Estimates for ideal, clean interfaces

La2O2Te (101) (I4/mmm) with a LaH2 (111) (Fm-3m) overlayer by estimated r2SCAN+rVV10 (remark: this method failed a lab check: work of separation) → W_sep 0.68 J/m2
Pm-3m MgAu(111) on P63/mmc MoSe2(0001) by estimated r2SCAN+rVV10 (remark: this method failed a lab check: work of separation) → W_sep 0.67 J/m2
CdGeAs2 (110) (I-42d) with a Sn (100) (I41/amd) overlayer by estimated r2SCAN+rVV10 (remark: this method failed a lab check: work of separation) → W_sep 0.79 J/m2
SrIn2O4 (001) (Pnma) with a ScN (100) (Fm-3m) overlayer by estimated r2SCAN+rVV10 → W_sep 2.17 J/m2
Rh2P (111) (Fm-3m) with a Zr3O (0001) (R-3c) overlayer by estimated r2SCAN+rVV10 → W_sep 4.12 J/m2
HoTl (110) (Pm-3m) with a W2C (010) (Pbcn) overlayer by estimated r2SCAN+rVV10 → W_sep 3.62 J/m2
Cu2CdSiS4 (010) (Pmn21) with a LuNbO4 (22-1) (C2/c) overlayer by estimated r2SCAN+rVV10 → W_sep 0.71 J/m2
BaHI (001) (P4/nmm) with a Na2Se (110) (Fm-3m) overlayer by estimated r2SCAN+rVV10 → W_sep 0.31 J/m2
Al2Ge2O7 (110) (C2/c) with an Ag (111) (Fm-3m) overlayer by estimated r2SCAN+rVV10 (remark: this method failed a lab check: work of separation) → W_sep 0.9 J/m2
NaRhO2 (0001) (R-3m) with a ZrIr3 (111) (Pm-3m) overlayer by estimated r2SCAN+rVV10 (remark: this method failed a lab check: work of separation) → W_sep 0.97 J/m2
CeO2 (110) (Fm-3m) with a Mo (110) (Im-3m) overlayer by estimated r2SCAN+rVV10 (remark: this method failed a lab check: work of separation) → W_sep 2.2 J/m2
Ta (111) (Im-3m) with a Mo2C (010) (Pbcn) overlayer by estimated r2SCAN+rVV10 → W_sep 5.49 J/m2